Estimates, from a fitted model

For each compound: ML-estimated second-order elastic constant C11 [gigapascals]; ML-estimated highest optical phonon frequency [cm^-1]; ML-estimated volume per atom [Å³ per atom]; ML-estimated elastic modulus [GPa]
Ba$_{2}$Dy$_{0.94}$Pr$_{0.06}$SbO$_{6}$ (Fm-3m, No. 225) 260, 760, 15.07, 200
Sc$_{0.282}$Fe$_{0.658}$O 240, 577, 10.96, 140
Li$_{0.4}$Na$_{0.6}$F 100, 352, 10.74, 80
Cd$_{2}$Mg 75, 192, 21.2, 55
TiVW (Im-3m, No. 229) 260, 314, 15.64, 170
CsCuF$_{3}$ 49, 518, 16.98, 44
FORh 240, 639, 11.03, 150
P4W2C7 310, 1216, 12.66, 180
Pb1.41Sn0.59 53, 91.7, 30.4, 33
Br$_{6}$Li$_{2}$Se (Fm-3m, No. 225) 26, 285, 26.8, 23
Zn$_{0.74}$Fe$_{0.153}$Ga$_{0.027}$Mg$_{0.08}$Al$_{2}$O$_{4}$ 290, 807, 9.56, 270
BaBe2Sb2 (P-3m1) 100, 466, 24.6, 80
Os$_{0.78}$Ir$_{0.22}$Se$_{2}$ 240, 286, 18.17, 180
AlKS$_{2}$ 54, 500, 25.1, 31
NdTi$_{0.95}$Nb$_{0.05}$O$_{3}$ (Pm-3m, No. 221) 280, 656, 12.08, 190
PbMg$_{0.66}$Nb$_{0.34}$O$_{3}$ 170, 729, 12.98, 150